Rough figures, taken from calculations and perturbed at random.

Approximate r2SCAN | Cd on Ga's site next to S on N's site in wurtzite GaN (P63mc) | minimum computed energy of the pair at 4.54 Å relative to the pair at its shortest separation (total charge 0) | about 0.24 eV
Result for a PtSSe/MgPSe3 heterobilayer (remark: this method failed a lab check: barrier for holes), approximate r2SCAN+rVV10 with HSE06 band edges level, valence band discontinuity ΔEv (positive if higher in the bottom layer): -0.62 eV.
For GaTe on BiOBr (remark: this method failed a lab check: barrier for holes), approximate r2SCAN+rVV10 with HSE06 band edges gives the valence band discontinuity ΔEv (positive if higher in the bottom layer) as about -2.26 eV.
Note on C_Ge or C_Si at the Ge/Si0.25Ge0.75(001) heterointerface (1.59·10¹⁴ at./cm²) (remark: the alloy is an ordered stand-in): change in the band offsets of Ge relative to Si0.25Ge0.75 with approximate r2SCAN is -0.04 eV.
Method: approximate HSE06 + SOC; property: segregation energy with respect to a bulk site; structure: Al for Si in plane 1 (site 2, with 1 Ti, 2 Ge and 2 Si as neighbours) at a contact of amorphous Ti0.50(Si,Ge)0.50 on Si0.5Ge0.5, sample 9; value: -0.91 eV.
Within the approximate HSE06 approximation, the pairing energy for Fermi energy at the conduction band edge (isolated defects minus complex) for the vacancy-hafnium pair (V_Zn–Hf_In) in InGaZnO4 (IGZO) (P2/m, long-range-ordered alloy) takes the value 0.93 eV.
The approximate r2SCAN+rVV10 prediction for the work of adhesion W_adh for rigid separation of the TaN(100)/1L-ZrS2 junction is about 2.20 J/m².
At the approximate HSE06 level, the (2−/4−) CTL below the CBM for the nitrogen-nitrogen pair (N_i–N_i) in monoclinic hafnium oxide (P21/c) (remark: the host may rearrange around N_i–N_i(-4); N_i–N_i(-4) may not be converged) is 1.46 eV.
The entry for tungsten-vacancy-assisted migration of tungsten-site tantalum in bcc tungsten (Im-3m) records the approximate r2SCAN formation energy ΔEf per vacancy as about 4.0 eV.
System: Mg on Zr's site next to Nb on Zr's site in monoclinic ZrO2 (P21/c); functional: approximate HSE06; pairing energy for neutral defects (isolated defects minus complex): about 2.38 eV.
With exchange and correlation described by approximate r2SCAN, the GB segregation energy E_seg per defect for a (11-23) grain boundary in Ru with its roomy atom taken out is about -1.96 eV.
For the barrier to long-range migration in three dimensions of Hf migration by the vacancy mechanism in BAs (F-43m, zinc-blende, on B's site, paired with a vacancy of B, charge -2) (remark: In r2SCAN the search met a form with two or more host atoms on other elements' sites, 1.5 eV under the path's top; In r2SCAN, at the lowest form, the triplet lies only +0.37 eV from the closed shell before it relaxes, and it has a path only in the smaller cell), approximate r2SCAN yields 3.24 eV.
